| Compound | Method | Interface energy per unit area [J m-2] |
|---|---|---|
| TiSe/AlN(0001̄) | ML-r2SCAN | 1.7 |
| Nb₅Si₃/GaN(0001̄) | ML-r2SCAN | 1.9 |
| YTe/AlGaN₂(0001) | ML-r2SCAN | 0.5 |
| PdIn on F-terminated diamond(001) | ML-r2SCAN | -3.2 |
| YAg/InGaP₂(001) | ML-r2SCAN | -1.7 |
| Nb₂AlC/c-BN(110) | ML-r2SCAN | 2.8 |
| Cu/CdS(101̄0) | ML-r2SCAN | 1.0 |
| Zr₃Si₂/InAlP₂(001) | ML-r2SCAN | -0.1 |
| LaSi₂/H-terminated diamond(001) | ML-r2SCAN | 1.0 |
| ErSi/InGaAs₂(001) | ML-r2SCAN | -0.4 |
| Rh₂Si/N-terminated diamond(111) | ML-r2SCAN | 5.0 |
| PtSn₂/Ge(111) | ML-r2SCAN | 0.6 |
| Er/ZnTe(001) | ML-r2SCAN | -1.9 |
| Mg/4H-SiC(0001) | ML-r2SCAN | 1.1 |
| PdSn₄/GaN(0001̄) | ML-r2SCAN | 1.3 |
| Ni₄B₃/AlGaAs₂(110) | ML-r2SCAN | 1.2 |
| Zr₅Ge₃/Si(110) | ML-r2SCAN | 0.5 |
| VNi2Ga on AlN(000-1) | ML-r2SCAN | 2.2 |
| ScP/CdSe(0001) | ML-r2SCAN | -0.3 |
| TiH₂/6H-SiC(0001) | ML-r2SCAN | 0.9 |
| Ta/GaN(0001) | ML-r2SCAN | -0.6 |
| ScIr/c-BN(110) | ML-r2SCAN | 2.9 |
| ReSi/6H-SiC(0001) | ML-r2SCAN | 2.0 |
| LaPt₅/O-terminated diamond(001) | ML-r2SCAN | -1.4 |
| ScRh/GaN(0001) | ML-r2SCAN | 1.2 |
| ScRe₂/InGaP₂(110) | ML-r2SCAN | 0.0 |
| HfSn/InGaP₂(001) | ML-r2SCAN | 0.0 |
| Ni₃Si/3C-SiC(110) | ML-r2SCAN | 2.1 |
| MoIr on AlGaAs2(110) | ML-r2SCAN | 1.2 |
| V3Pd on Si(001), with segregated N | ML-r2SCAN | 0.0 |
| VP on In2AsP(001) | ML-r2SCAN | 1.4 |
| ErAs/ZnS(110) | ML-r2SCAN | -0.4 |